Estimates for ideal, clean interfaces

Pnma IrGe(011) on Aem2 Ta3S2(010) by ML-estimated r2SCAN+rVV10 → work of separation 0.77 J/m²
ZnTiO3(10-14)/B6As(10-11) stack by ML-estimated r2SCAN+rVV10 → work of separation 2.19 J/m²
Pt(100)/Tb2O2Te(103) stack by ML-estimated r2SCAN+rVV10 (remark: this method failed a lab check: work of separation) → work of separation 2.19 J/m²
ZrH2(101)/Ta3N5(001) stack by ML-estimated r2SCAN+rVV10 (remark: this method failed a lab check: work of separation) → work of separation 1.78 J/m²
Cmmm BiTi8O7(010) on P63/mmc LaSeF(10-12) by ML-estimated r2SCAN+rVV10 (remark: this method failed a lab check: work of separation) → work of separation 0.96 J/m²
NbAu2(11-20)/Pt(111) stack by ML-estimated r2SCAN+rVV10 → work of separation 4.21 J/m²
Mn5Ge3(10-10)/cubic C(110) stack by ML-estimated r2SCAN+rVV10 (remark: this method failed a lab check: work of separation) → work of separation 3.49 J/m²
YCu5(10-10)/RuAl2(101) stack by ML-estimated r2SCAN+rVV10 (remark: this method failed a lab check: work of separation) → work of separation 2.89 J/m²
PtSe2(0001)/Ti3AlN(111) stack by ML-estimated r2SCAN+rVV10 → work of separation 2.06 J/m²
NbGe2(0001)/Ag(110) stack by ML-estimated r2SCAN+rVV10 → work of separation 1.99 J/m²
ScPO4(110)/KH(100) stack by ML-estimated r2SCAN+rVV10 → work of separation 0.3 J/m²
YPd3(111)/RuAl(100) stack by ML-estimated r2SCAN+rVV10 → work of separation 3.72 J/m²
Ta5N6(0001)/YGe(001) stack by ML-estimated r2SCAN+rVV10 → work of separation 2.09 J/m²
ZrRh3(100)/CdF2(110) stack by ML-estimated r2SCAN+rVV10 (remark: this method failed a lab check: work of separation) → work of separation 2.15 J/m²
OsAl2(110)/BaAl2Te4(100) stack by ML-estimated r2SCAN+rVV10 → work of separation 1.3 J/m²
CoF2(100)/ScN(100) stack by ML-estimated r2SCAN+rVV10 → work of separation 1.65 J/m²
Au(100)/RbErS2(0001) stack by ML-estimated r2SCAN+rVV10 (remark: this method failed a lab check: work of separation) → work of separation 0.39 J/m²
hexagonal La(0001)/Nb3B4(001) stack by ML-estimated r2SCAN+rVV10 → work of separation 3.03 J/m²
P42/mnm TaO2(110) on Pm-3m ZrRh3(111) by ML-estimated r2SCAN+rVV10 → work of separation 2.33 J/m²
R-3m TlSbTe2(0001) on Fd-3m Ge(111) by ML-estimated r2SCAN+rVV10 → work of separation 0.57 J/m²
Ba3P4(110)/Ga4GeO8(001) stack by ML-estimated r2SCAN+rVV10 → work of separation 1.16 J/m²
CuSe2(001)/LaYO3(110) stack by ML-estimated r2SCAN+rVV10 (remark: this method failed a lab check: work of separation) → work of separation 0.74 J/m²
Fm-3m LaS(100) on Cmcm YGe3(010) by ML-estimated r2SCAN+rVV10 → work of separation 1.63 J/m²
P-6m2 MoC(10-10) on P6322 Ni3N(11-21) by ML-estimated r2SCAN+rVV10 → work of separation 4.33 J/m²
Pm-3m ScPt(110) on R32 Ni3Se2(10-11) by ML-estimated r2SCAN+rVV10 → work of separation 1.88 J/m²
Nb2C(011)/Mg(10-10) stack by ML-estimated r2SCAN+rVV10 → work of separation 2.35 J/m²
ScSe(100)/ZrRh3(110) stack by ML-estimated r2SCAN+rVV10 → work of separation 3.16 J/m²
TiW(110) [bcc (110)]/CuGaSe2(110) stack by ML-estimated r2SCAN+rVV10 (remark: this method failed a lab check: work of separation) → work of separation 2.65 J/m²
β-Co(110)/SrTiO3(110) stack by ML-estimated r2SCAN+rVV10 (remark: this method failed a lab check: work of separation) → work of separation 1.29 J/m²
CaCd2P2(0001)/AlSb(111)A stack by ML-estimated r2SCAN+rVV10 → work of separation 1.09 J/m²
Mg2GeO4(110)/TlBr(100) stack by ML-estimated r2SCAN+rVV10 → work of separation 0.85 J/m²
W2C(101)/RbTmS2(0001) stack by ML-estimated r2SCAN+rVV10 (remark: this method failed a lab check: work of separation) → work of separation 0.51 J/m²